single-layer MoSSe (S side down)/Sn(101) interface; ML-r2SCAN+rVV10; unrelaxed work of separation W_sep 0.41 J/m²
single-layer antimonene/Ru(10-11) interface; ML-r2SCAN+rVV10; unrelaxed work of separation W_sep 2.75 J/m²
single-layer GaTe/Td-MoTe2 interface; ML-r2SCAN+rVV10; unrelaxed work of separation W_sep 0.22 J/m²
single-layer arsenene/Re(0001) interface; ML-r2SCAN+rVV10; unrelaxed work of separation W_sep 1.74 J/m²
single-layer GeS/Sb(01-12) interface; ML-r2SCAN+rVV10; unrelaxed work of separation W_sep 0.40 J/m²
single-layer SnS/In(101) interface; ML-r2SCAN+rVV10; unrelaxed work of separation W_sep 0.50 J/m²
single-layer PtSe2/AuIn2(111) interface; ML-r2SCAN+rVV10; unrelaxed work of separation W_sep 0.58 J/m²
single-layer PbI2/Ni(111) interface; ML-r2SCAN+rVV10; unrelaxed work of separation W_sep 0.59 J/m²